{"formula": "Ba3Sr5La10In2Te20", "sg": "R3m, no. 160", "xc": "ML-r²SCAN+rVV10", "interband ε2 (1 eV)": 3.53}
{"formula": "Zr2Te4O11Br2", "sg": "P-1, no. 2", "xc": "ML-r²SCAN+rVV10", "distance to the next valence band [eV]": 0.102}